Estimated by a model fitted to DFT

Calculations on Pm-3m PdCu3(100) on I4/mmm HfH2(112) with estimated r2SCAN+rVV10 yield an ideal work of separation (W_sep) of 2.89 J/m².
Calculations on the Ge(100)/MgIn2S4(100) interface with estimated r2SCAN+rVV10 yield an ideal work of separation (W_sep) of 1.13 J/m².
Calculations on the Cu6Sn5(110)/Pa(101) interface with estimated r2SCAN+rVV10 yield an ideal work of separation (W_sep) of 3.11 J/m².
Calculations on the Hf2Ge(112)/Fe(110) interface with estimated r2SCAN+rVV10 yield an ideal work of separation (W_sep) of 3.8 J/m².
With estimated r2SCAN+rVV10, we obtain for the Ti5Al2C3(0001)/Zr(0001) interface an ideal work of separation (W_sep) of 3.73 J/m².
Calculations on the WSi2(110)/MgGeP2(110) interface with estimated r2SCAN+rVV10 (remark: this method failed a lab check: work of separation) yield an ideal work of separation (W_sep) of 1.86 J/m².
Calculations on the Zr3Si(100)/Bi2OS2(001) interface with estimated r2SCAN+rVV10 (remark: this method failed a lab check: work of separation) yield an ideal work of separation (W_sep) of 2.95 J/m².
With estimated r2SCAN+rVV10, we obtain for Ag(001)/rutile-type IrO2(110) (remark: this method has passed no lab check, and failed one on pairs that react) a separation work of 1.82 J/m².
With estimated r2SCAN+rVV10, we obtain for Pnma Ru2Si(010) on R-3m CaCN2(01-12) (remark: this method failed a lab check: work of separation) an ideal work of separation (W_sep) of 1.03 J/m².
Calculations on P-3m1 NiTe2(0001) on Ccce AuSn4(001) with estimated r2SCAN+rVV10 yield an ideal work of separation (W_sep) of 0.69 J/m².
With estimated r2SCAN+rVV10, we obtain for R-3m PdCoO2(01-12) on P-62m SrP(10-10) (remark: this method failed a lab check: work of separation) an ideal work of separation (W_sep) of 1.79 J/m².
With estimated r2SCAN+rVV10, we obtain for the cubic C(100)/CaWO4(001) interface an ideal work of separation (W_sep) of 1.25 J/m².